Estimated by a model fitted to DFT

crystal	method	interface separation energy [J/m2]
tetragonal Ba₃SiO₅(001)/rhombohedral RbHoO₂(101̄4)	estimated r2SCAN+rVV10	1
R-3c Ga2O3(01-12) on R-3c Fe2O3(01-12)	estimated r2SCAN+rVV10	3.2
tetragonal Pd₄S(100)/L21 Co₂FeAl(110)	estimated r2SCAN+rVV10	3.8
scheelite-type CaZnF₄(001)/TiO₂(112) (I4₁/amd)	estimated r2SCAN+rVV10	1.6